According to ML-r²SCAN, Ca2LaVN4 in Pmn21 has an ionic dielectric constant of 9.6.

According to ML-r²SCAN, LaYV2O8 in I-4m2 has an ionic dielectric constant of 8.1.

At the ML-r²SCAN level, SrAgScF6 in P42nm shows an ionic dielectric constant of 5.1.

At the ML-r²SCAN level, AlGdZnO₄ in P2₁2₁2₁ shows an ionic dielectric constant of 9.6.

According to ML-r²SCAN, Rh₂Ca₂O₅ in Pnma has an ionic dielectric constant of 7.4.

According to ML-r²SCAN, SnIn₂CaO₆ in R3 has an ionic dielectric constant of 7.3.

According to ML-r²SCAN and r²SCAN+rVV10, Mg₄Te₃Se in P4̄3m has an ionic dielectric constant of 2.24.

According to ML-r²SCAN+U, KCoO2 in P63/mmc has an ionic dielectric constant of 3.56.

At the ML-r²SCAN+U and HSE06 level, NiGd₂CaO₅ in P1 shows an ionic dielectric constant of 16.5.

At the ML-r²SCAN level, Al₅C₃N in P6₃mc shows an ionic dielectric constant of 8.4.

According to ML-r²SCAN, SrSb₂Si₂O₈ in C2/c has an ionic dielectric constant of 7.3.

According to ML-r²SCAN and r²SCAN+rVV10, CuLaCaSe₃ in Cmcm has an ionic dielectric constant of 8.7.